Estimates for ideal, clean interfaces

When hexagonal ZnS (10-10) covered by cubic GaAs (100) is calculated with ML-predicted r2SCAN+rVV10, the work of separation is 0.72 J/m².

We ran ML-predicted r2SCAN+rVV10 on cubic ZrRu (100) covered by bcc Mo (110) and found that its work of separation is 4.98 J/m².

When Fm-3m Ag(111) on Fm-3m Al(110) is calculated with ML-predicted r2SCAN+rVV10, the work of separation is 1.84 J/m².

When tetragonal HgI2 (001) covered by hexagonal MoC (10-10) is calculated with ML-predicted r2SCAN+rVV10 (remark: this method failed a lab check: work of separation), the work of separation is 0.43 J/m².

When TiO2 (110) [P42/mnm] covered by tetragonal CoPt (101) is calculated with ML-predicted r2SCAN+rVV10 (remark: this method failed a lab check: work of separation), the work of separation is 0.81 J/m².

We ran ML-predicted r2SCAN+rVV10 on Ruddlesden-Popper Ba2ZrS4 (001) covered by rock-salt NaH (100) and found that its work of separation is 0.32 J/m².

When skutterudite IrAs3 (110) covered by cubic RbI (110) is calculated with ML-predicted r2SCAN+rVV10, the work of separation is 0.55 J/m².

We ran ML-predicted r2SCAN+rVV10 on tetragonal Zr3Te (100) covered by fcc Ag (111) and found that its work of separation is 2.01 J/m².

When P42/nmc ZrO2(001) on P4/mbm KAlF4(001) is calculated with ML-predicted r2SCAN+rVV10, the work of separation is 0.18 J/m².

When Immm V3B4(001) on I4/mmm BaO2(110) is calculated with ML-predicted r2SCAN+rVV10 (remark: this method failed a lab check: work of separation), the work of separation is 4.07 J/m².

When cubic AlAs (110) covered by cubic NbO (100) is calculated with ML-predicted r2SCAN+rVV10 (remark: this method failed a lab check: work of separation), the work of separation is 2.03 J/m².

When P63/mmc Ti2GaC(0001) on R-3c LaAlO3(10-14) is calculated with ML-predicted r2SCAN+rVV10 (remark: this method failed a lab check: work of separation), the work of separation is 2.48 J/m².